Estimates from a network trained on simulations for real and hypothetical materials:

ML-r2SCAN gives alpha-UOF4 a r²SCAN energy gap without spin-orbit interaction of 2.86 eV.
ML-r2SCAN gives Al3LaCaO7 (Cmm2) a r²SCAN energy gap without spin-orbit interaction of 5.01 eV.
ML-r2SCAN predicts that In6Al2Ge3O18 (C2/c) has a r²SCAN energy gap without spin-orbit interaction of 2.29 eV.
ML-r2SCAN gives C12H12HgI2N2 (P-1) a r²SCAN energy gap without spin-orbit interaction of 2.54 eV.
ML-r2SCAN gives Y2Te2S (Pc) a r²SCAN energy gap without spin-orbit interaction of 1.12 eV.
ML-r2SCAN gives CdSrBr4 (I41/a) a r²SCAN energy gap without spin-orbit interaction of 3.67 eV.
ML-r2SCAN predicts that RbTlF3 (R3) has a r²SCAN energy gap without spin-orbit interaction of 3.22 eV.
ML-r2SCAN predicts that Na2CuS2O8 (P-1) has a r²SCAN energy gap without spin-orbit interaction of 1.97 eV.
ML-r2SCAN predicts that W2ScMgO8 (C2/c) has a r²SCAN energy gap without spin-orbit interaction of 0.84 eV.
ML-r2SCAN gives NaAgCsH3 (P21/m) a r²SCAN energy gap without spin-orbit interaction of 2.50 eV.
ML-r2SCAN gives RuSi4P4 (P21/c) a r²SCAN energy gap without spin-orbit interaction of 1.58 eV.
ML-r2SCAN gives BeLi2Te2 (Ibam) a r²SCAN energy gap without spin-orbit interaction of 2.45 eV.
ML-r2SCAN predicts that C3H7O5As (P21/c) has a r²SCAN energy gap without spin-orbit interaction of 5.37 eV.
ML-r2SCAN predicts that Hf2NaK3Te6 (C2/m) has a r²SCAN energy gap without spin-orbit interaction of 1.31 eV.
ML-r2SCAN gives C8H9AsO5 (R3) a r²SCAN energy gap without spin-orbit interaction of 4.65 eV.
ML-r2SCAN gives SnB4Se7 (Pmn21) a r²SCAN energy gap without spin-orbit interaction of 2.03 eV.
ML-r2SCAN gives K2SiSn (Fmm2) a r²SCAN energy gap without spin-orbit interaction of 1.11 eV.
ML-r2SCAN predicts that C13H16I4O2 (P-1) has a r²SCAN energy gap without spin-orbit interaction of 1.74 eV.
ML-r2SCAN predicts that PuScO3 (Pnma) has a r²SCAN energy gap without spin-orbit interaction of 0.97 eV.
ML-r2SCAN predicts that ordered Rb0.75K0.25Br (Cmmm) has a r²SCAN energy gap without spin-orbit interaction of 5.02 eV.
ML-r2SCAN gives MgSc2Se4O12 (Pc) a r²SCAN energy gap without spin-orbit interaction of 4.43 eV.
ML-r2SCAN predicts that Cu6Rb3K3As4 (P-1) has a r²SCAN energy gap without spin-orbit interaction of 1.20 eV.
ML-r2SCAN gives PbInScBr6 (P312) a r²SCAN energy gap without spin-orbit interaction of 2.60 eV.
ML-r2SCAN predicts that ZnK4As2 (R-3m) has a r²SCAN energy gap without spin-orbit interaction of 1.06 eV.